At the ML-r2SCAN with HSE06 band edges level, the Si (111)–Ta5Sb4 interface, with Ge segregation (remark: this method failed a lab check) shows an electron injection barrier of 0.46 eV.
According to ML-DFT (r2SCAN), monoclinic tin manganese oxide Sn5Mn2O12 [No. 12] has a predicted band-gap energy of 0.25 eV.
According to ML-DFT (r2SCAN), monoclinic lutetium tin oxide Lu2Sn2O7 [No. 12] has an average linear thermal expansion coefficient at 300 K of 1.3 ppm/K.
According to ML-DFT (r2SCAN), the (0001) surface of rhombohedral iridium telluride Ir6Te [No. 166] has a vacuum work function of 4.30 eV.
At the ML-DFT (r2SCAN) level, a dilute Al solute in Rh [Fm-3m] shows an enthalpy of solution from the pure element of -2.01 eV.
According to ML-B3LYP, monoclinic GeS2 [No. 12] has a high-frequency dielectric constant ε_∞ of 5.13.
According to ML-DFT (r2SCAN), CsYTe3O8 [R-3] has a formation enthalpy of -1.78 eV per atom.
At the ML-r2SCAN with HSE06 band edges level, substitutional vanadium on the Zn site in monoclinic barium zinc gallium fluoride BaZnGaF7 [No. 14] (remark: further charges may be stable) shows a (0/+1) level relative to the valence band maximum of 4.78 eV.
At the ML-DFT (r2SCAN) level, the (110) surface of Pr3Ge2S8I [C2/c] shows a surface formation energy of 0.42 J m-2.
At the ML-DFT (r2SCAN) level, the (100) surface of monoclinic intermetallic BeV4AgSn2 [No. 11] shows a vacuum work function of 4.34 eV.
At the ML model of a dielectric-dependent hybrid with spin–orbit coupling level, PbSnO3/SrSnxTi1−xO3 (x = 0.25) (substrate: LSAT(001)) (remark: this method failed a lab check) shows a CBO (SrSn0.25Ti0.75O3 relative to PbSnO3) of -0.07 eV.
At the ML-DFT (r2SCAN) level, the (11-20) surface of rhombohedral Al(OH)3 [No. 148] shows a surface formation energy of 0.82 J m-2.
According to ML-r2SCAN+rVV10 with HSE06 band edges, R-3m Sr3P2O8(01-12) on P-4m2 CdZnTe2(100) [zincblende (110)] has a VBO (Sr3P2O8 relative to CdZnTe2) of -2.84 eV.
According to ML-DFT (r2SCAN), largely disordered TcY on an a-HfO2 substrate (remark: a learned potential made the glass; this method failed a lab check) has an effective metal work function of 3.41 eV.
At the ML-DFT (r2SCAN) level, orthorhombic intermetallic NiZr5Zn6 [No. 71] shows a modulus of rigidity (G) of 40.4 GPa.
According to ML-r2SCAN+U, Na6Mg3CrGe2O12 [P1] (remark: without LO-TO splitting) has a highest Γ-point phonon frequency of 803 cm⁻¹.